Surrogate-model predictions

ML-predicted r²SCAN+rVV10 predicts that a cubic YZn(110)/β-Mn-type Mo3Al2C(110) junction has a work of separation of 3.53 J/m².

ML-predicted r²SCAN+rVV10 predicts that P4/mbm Ta3B2(100) on P4/mmm TaRu(110) has a work of separation of 5.25 J/m².

ML-predicted r²SCAN+rVV10 predicts that an antifluorite Ir2P(111)/face-centered cubic Pt(110) junction has a work of separation of 3.85 J/m².

ML-predicted r²SCAN+rVV10 predicts that Pm-3m CuAu3(110) on P21/c XeF4(10-2) (remark: this method failed a lab check: work of separation) has a work of separation of 1.96 J/m².